Predictions of a model fitted to DFT for real and hypothetical materials:

Al0.5625Ga0.4375As0.9375P0.0625/In0.125Al0.875As on InP(001) / ML-HSE06 + SOC (remark: this method failed a lab check) / conduction band discontinuity ΔE_c (positive if higher in In₀.₁₂₅Al₀.₈₇₅As): -0.01 eV
SrNb₉O₉Cl₂₀F (#8) / ML-r2SCAN+D4 / bulk modulus B_0: 27.7 GPa
RuTi₃O₈ (#206) / ML-HSE06 (remark: without LO-TO splitting) / highest Γ-point phonon frequency: 813 1/cm
Be₂₆Si₃P₁₆ (#21) / ML-r2SCAN / electron band mass: 0.39 m_e
1L-ZrNCl on an As(011̄2) electrode / ML-r2SCAN+rVV10 with HSE06 band edges (remark: this method failed a lab check) / electron injection barrier: 0.22 eV
MnIn₂AlO₆ (#187) / ML-HSE06, on the structure from HSEsol / ion-clamped dielectric constant from the HSE06 hybrid functional: 4.33
bismuth-II, dilute-limit Mn incorporation / ML-r2SCAN+rVV10 / ΔH_sol (elemental solute reference): 0.73 eV
Ac₅Mg₅InBTe₈ (#156) / ML-r2SCAN / bulk modulus B_0: 42.6 GPa